Crystal & Symmetry & System & Method & Remark & Result \\
\hline
melt-quenched amorphous (ZrO2)0.606(SiO2)0.33(La2O3)0.064 & - & - & ML-r2SCAN+rVV10 & a learned potential made the glass & material density 4.7 g cm⁻³ \\
rhombohedral Ba3YFeO6(11-20) surface & R-3c, No. 167 & from the bulk band edges & ML-HSE06 & - & ionization energy 3.8 eV \\
cubic TiN(100)/trigonal SnSe2(0001) interface & - & - & ML-r2SCAN+rVV10 & this method failed a lab check & work of separation W_sep 1.1 J m⁻² \\
trigonal AgZnScF6 & P-31c, No. 163 & - & ML-HSE06 & - & estimated Eg 4.8 eV \\
amorphous N73Zn27 oxide & - & - & ML-r2SCAN+rVV10 & a learned potential made the glass & formation energy -1.2 eV per atom \\
monolayer ZrNCl on As(01-12) & - & - & ML-r2SCAN+rVV10 with HSE06 band edges & this method failed a lab check & barrier height ΦBn 0.2 eV \\
cubic Y5Zn4Cu & Pm-3m, No. 221 & - & ML-r2SCAN & - & modulus of rigidity 39 GPa \\
Mo(110) on Al-ended Nb2AlC(0001) (211 MAX structure) & - & - & ML-r2SCAN+rVV10 & this method failed a lab check & work of separation W_sep 4.5 J m⁻² \\
a-Si0.5Sc0.5O1.5N0.17–4H-SiC interface & - & - & ML-r2SCAN with hybrid band edges & a learned potential made the glass; this method failed a lab check & electron barrier height 1.7 eV \\
monoclinic GeTaO4(010) surface & Cc, No. 9 & - & ML-r2SCAN+rVV10 & - & E_surf 1.1 J m⁻² \\
TaNi3Zn2 & P-3m1 & - & ML-r2SCAN & - & formation enthalpy -0.2 eV per atom \\
monoclinic Zr4AlIn2 & Cm, No. 8 & - & ML-r2SCAN+rVV10 & - & modulus of rigidity 52 GPa \\
Al2TiO4F2 & Pnma & - & ML-r2SCAN & without LO-TO splitting & maximum zone-center phonon frequency (no LO-TO splitting) 878 cm-1 \\
VZn2BO6 & P21/c & - & ML-r2SCAN, without spin-orbit coupling, averaged at 300 K, over all directions & - & average effective mass of holes 3.2 mₑ \\
triclinic CaInAg3F9 & P-1, No. 2 & - & ML-HSE06 & - & estimated Eg 0.2 eV \\
MgMnF4 & C2/c & Mn and Mg on each other's sites, charge: 0 & ML-r2SCAN+U & - & site-exchange energy for two neighboring atoms 0.3 eV \\